ML-r2SCAN+rVV10 gives Ru(0001) on Ni2B(112) (CuAl2 structure) (remark: this method failed a lab check) a work of separation of 4.71 J/m².
ML-r2SCAN+rVV10 gives Hf(0001) on NiSi2(110) (fluorite structure) (remark: this method failed a lab check) a work of separation of 3.96 J/m².
ML-r2SCAN+rVV10 predicts that the NiAl(110)–SnO$_2$(110) interface (remark: this method failed a lab check) has a work of separation of 1.79 J/m².
ML-r2SCAN+rVV10 gives the Rh(111)–PdCoO$_2$(01$\bar{1}$1) interface (remark: this method failed a lab check) a work of separation of 2.60 J/m².
ML-r2SCAN+rVV10 gives Pb(111) on YAlO3(010) (orthorhombic perovskite structure) (remark: this method failed a lab check) a work of separation of 1.20 J/m².
ML-r2SCAN+rVV10 gives the Na(110)–NbO(110) interface (remark: this method failed a lab check) a work of separation of 1.33 J/m².
ML-r2SCAN+rVV10 predicts that the Cu$_3$Au(111)–NiGe(210) interface (remark: this method failed a lab check) has a work of separation of 2.42 J/m².
ML-r2SCAN+rVV10 predicts that the Nb(110)–C54-type TiSi$_2$(111) interface (remark: this method failed a lab check) has a work of separation of 3.99 J/m².